Estimates for ideal, clean interfaces

- face-centered cubic Ag(110) grown on bcc Cr(100): estimated r2SCAN+rVV10 interface separation energy 2.41 J m-2
- monoclinic Pt₆Si₅(001) grown on fcc Pb(111): estimated r2SCAN+rVV10 interface separation energy 2.16 J m-2
- α-Al(111) grown on rhombohedral GaF₃(0001): estimated r2SCAN+rVV10 (remark: this method failed a lab check: work of separation) interface separation energy 1.96 J m-2
- cubic YPd₃(110) grown on trigonal SiO₂(01-11): estimated r2SCAN+rVV10 (remark: this method failed a lab check: work of separation) interface separation energy 2.18 J m-2
- cubic TbNiSb(100) grown on cubic Hg₃S₂Cl₂(100): estimated r2SCAN+rVV10 interface separation energy 1.69 J m-2
- δ-Ni₂Si(100) grown on cubic Ca₃BiN(110): estimated r2SCAN+rVV10 (remark: this method failed a lab check: work of separation) interface separation energy 2.08 J m-2
- orthorhombic Na₂PtO₂(001) grown on orthorhombic LaAsTe(001): estimated r2SCAN+rVV10 interface separation energy 0.54 J m-2
- P-3m1 Co2AlSi2(11-20) on Im-3 IrSb3(110): estimated r2SCAN+rVV10 (remark: this method failed a lab check: work of separation) interface separation energy 2.16 J m-2
- cubic Ir(110) grown on tetragonal RbAgO(110): estimated r2SCAN+rVV10 (remark: this method failed a lab check: work of separation) interface separation energy 1.2 J m-2
- orthorhombic PtSi(011) grown on 413 MAX phase AlTi₄N₃(0001): estimated r2SCAN+rVV10 interface separation energy 4.14 J m-2
- cubic ScS(100) grown on spinel Co₃O₄(100): estimated r2SCAN+rVV10 (remark: this method failed a lab check: work of separation) interface separation energy 3.81 J m-2
- cubic LaSn₃(100) grown on hexagonal Ti₃Se₄(10-10): estimated r2SCAN+rVV10 interface separation energy 1.33 J m-2
- bcc Cs(100) grown on cubic SrMg(100): estimated r2SCAN+rVV10 interface separation energy 0.51 J m-2
- Cmcm SrSn(001) on F-43m TiNiSn(110): estimated r2SCAN+rVV10 (remark: this method failed a lab check: work of separation) interface separation energy 1.85 J m-2
- hexagonal LaGa₂(10-12) grown on cubic TmAu(111): estimated r2SCAN+rVV10 interface separation energy 2.29 J m-2
- hexagonal Co(0001) grown on tetragonal CuGaS₂(110): estimated r2SCAN+rVV10 (remark: this method failed a lab check: work of separation) interface separation energy 1.84 J m-2
- Fm-3m Pt(110) on Pnma Cr3C2(100): estimated r2SCAN+rVV10 interface separation energy 5.29 J m-2
- trigonal IrGe₄(0001) grown on perovskite SrBiO₃(011): estimated r2SCAN+rVV10 (remark: this method failed a lab check: work of separation) interface separation energy 1.58 J m-2
- Pnma SrV2O6(100) on P-3m1 SrMg2N2(0001): estimated r2SCAN+rVV10 interface separation energy 0.57 J m-2
- scheelite-type SrZnF₄(112) grown on monoclinic LuTaO₄(010): estimated r2SCAN+rVV10 interface separation energy 1.52 J m-2
- TaN(11-20) (P-62m) grown on orthorhombic TaNi₃(010): estimated r2SCAN+rVV10 interface separation energy 3.56 J m-2
- Pnma SrCO3(100) on P4mm BaTiO3(100): estimated r2SCAN+rVV10 interface separation energy 0.88 J m-2
- P4/mmm MnPt(101) on I4/mmm TiGa3(101): estimated r2SCAN+rVV10 interface separation energy 3.32 J m-2
- hexagonal Co(10-11) grown on tetragonal CoGa₃(001): estimated r2SCAN+rVV10 interface separation energy 3.33 J m-2
- rhombohedral NiS(02-21) grown on trigonal Co₂AlSi₂(11-20): estimated r2SCAN+rVV10 interface separation energy 2.07 J m-2
- hexagonal AgCoO₂(0001) grown on orthorhombic Ta₃N₅(001): estimated r2SCAN+rVV10 interface separation energy 1.85 J m-2
- Ca(001) in contact with RuSi(110): estimated r2SCAN+rVV10 (remark: this method has passed no lab check, and failed one on pairs that react) work of interfacial separation per unit area 2.07 J m-2
- kagome CoSn(0001) grown on α-Al(111): estimated r2SCAN+rVV10 interface separation energy 3.41 J m-2
- hexagonal LaGa₂(0001) grown on rhombohedral La₄Ti₃O₁₂(0001): estimated r2SCAN+rVV10 (remark: this method failed a lab check: work of separation) interface separation energy 1.33 J m-2
- Pm-3m YbIn(111) on Pm-3m TiRu(100): estimated r2SCAN+rVV10 interface separation energy 3.45 J m-2
- cubic Mo₃Si(100) grown on α-Th(110): estimated r2SCAN+rVV10 interface separation energy 3.36 J m-2
- rhombohedral InF₃(01-12) grown on tetragonal KAgO(101): estimated r2SCAN+rVV10 interface separation energy 0.56 J m-2